Read every value below as a machine-learned estimate of what the stated method would give, not as a calculation or measurement. Some random noise has been added.

Q: What is the ML-r²SCAN+rVV10 interfacial work of separation (both surfaces relaxed, impurity retained by the one that binds it more strongly) for the Ba (110)/Sc2O3 (110) (bixbyite type) interface with 8.1e14 atoms/cm² of Si (remark: this method failed a lab check: a work of adhesion's change between two substrates)? A: 0.83 J/m^2.
For the HfMo2/Si (001) interface with the N_i defect (remark: an idealized interface), the interface segregation energy (referenced to the dopant inside the semiconductor, negative if the best interface site attracts it) at the ML-r2SCAN level of theory is -1.4 eV.
Q: What is the ML-r2SCAN dopant segregation energy (best interface site relative to the semiconductor interior, negative if the interface is preferred) for an interstitial Sc atom at the boundary between Si (001) and a film of V3Ir (remark: an idealized interface)? A: -3.3 eV.
Going by ML-r²SCAN+rVV10, the relaxed work of separation (cost per unit area of detaching the film, with the impurity on the more favourable face) for Ag (111)/Ta-terminated TaN (0001) (ε-TaN structure) with H at 0.15 monolayer coverage between film and substrate (remark: this method has passed no lab check, and failed one on pairs that react) should be 3.12 J/m^2.
System: a complex of substitutional Br and a Pt interstitial in diamond-cubic germanium (Fd-3m, cubic); functional: ML-HSE06; E_bind for neutral pair from neutral constituents (positive if bound): 1.9 eV.
The ML-HSE06 number for the binding energy (positive if they attract) (between neutral defects) of a complex of a La vacancy and Nb at an interstitial site in A-lanthana is 9.0 eV.
Note that the ML-HSE06 binding energy for neutral pair from neutral constituents (isolated defects minus complex) for the vacancy-Mo pair (V_As–Mo_i) in CuAu-type InGaAs2 (compositionally ordered alloy) is 2.0 eV.
Method: ML-r²SCAN+rVV10; property: interfacial work of separation (both surfaces relaxed, impurity retained by the one that binds it more strongly); structure: NiAl (110) in contact with TiB (101) (FeB type) across an interface containing a sheet density of 1.0e15 H atoms per cm² (remark: this method has passed no lab check, and failed one on pairs that react); value: 1.5 J/m^2.
System: a complex of Nb occupying one Mo site and Sb occupying one Mo site at nearest-neighbour separation in monolayer MoSe2; functional: ML-HSE06; pair binding energy (energy of the isolated neutral defects minus that of the neutral pair): 1.0 eV.
The ML-HSE06 pair binding energy (neutral pair from neutral constituents, > 0 is attractive) for N on As's site next to Si on As's site in zinc-blende GaAs (F-43m) is 0.1 eV.
The table lists the ML-HSE06 total neutral-cluster binding energy for the CZn3V complex in diamond cubic Si (Fd-3m) as 5.5 eV.
For a system consisting of the complex formed by a substitutional gold atom and a tungsten interstitial (Au_{Ge}–W_{i}) in germanium, the ML-HSE06 binding energy of the complex (> 0 is attractive) for neutral pair from neutral constituents is 1.3 eV.
With ML-HSE06, the total association energy (energy released when the vacancy and all dopants come together, all species neutral) for a vacancy with one Zn and three Sn on neighbouring lattice sites in diamond-cubic Ge (Fd3̄m, no. 227) is 2.9 eV.
The ML-HSE06 data give the pairing energy (positive = bound) for neutral pair from neutral constituents for the vacancy-chromium pair (V$_\text{Ge}$–Cr$_\text{Si}$) in zinc blende SiGe (an ordered alloy) as 1.7 eV.
In ML-HSE06, the binding energy of the complex (neutral pair from neutral constituents, > 0 is attractive) associated with substitutional Se next to F in an interstitial position in diamond cubic Si is 2.0 eV.
Evaluating the association energy for neutral defects (> 0 is attractive) for the Ru$_{i}$–Va$_{Si}$ center in zinc-blende SiGe (atomically ordered alloy) with ML-HSE06 gives 2.96 eV.
If ML-r2SCAN is used for the Nb (110)/HfN (110) (rock salt type) boundary decorated with F at 0.86 monolayer coverage (remark: not checked against measurements), the resulting relaxed separation work (lower of the values for leaving the impurity on the film or on the substrate) is 0.41 J/m^2.
